Machine-learning estimates, not calculations

{"compound": "anatase (titanium dioxide)", "system": "(Ta_Ti–F_O) defect complex", "method": "ML-estimated HSE06", "binding energy (positive if they attract) (Fermi level at the host's own trapped hole's level) [eV]": -0.26}
{"compound": "HZO", "space_group": "Pc", "system": "(Be_i–La_Hf) defect complex, atomically ordered alloy", "method": "estimated HSE06", "binding energy (positive if they attract) (Fermi level at the conduction band's bottom) [eV]": 0.26}
{"compound": "monoclinic zirconium dioxide", "system": "(Te_O–In_Zr) defect complex", "method": "surrogate HSE06", "binding energy (positive if they attract) (between neutral defects) [eV]": 2.04}
{"compound": "m-hafnia", "system": "(Li_i–H_i) defect complex", "method": "surrogate HSE06", "binding energy (positive if they attract) (H_i(+1) + Li_i(+1) → H_i–Li_i(+2)) [eV]": -0.09}